# ML estimates for possibly hypothetical materials (not first-principles results)

crystalline Ta3TiN4/ZrO2 interface / ML-DFT (r2SCAN) (remark: a learned potential made the glass; this method failed a lab check) / effective work function: 3.97 eV
NiTc/Al2O3 interface / ML-DFT (r2SCAN) (remark: a learned potential made the glass; this method failed a lab check) / effective work function: 4.37 eV
RuZr/HfO2 interface / ML-DFT (r2SCAN) (remark: a learned potential made the glass; this method failed a lab check) / effective work function: 3.66 eV
Al on amorphous SiO2 / ML-DFT (r2SCAN) (remark: a learned potential made the glass; this method failed a lab check) / effective work function: 3.93 eV